Machine-learning estimates, not calculations

Cu3Al (100)/nickel germanide (011) interface; surrogate r²SCAN+rVV10; ideal work of separation 2.46 J m⁻²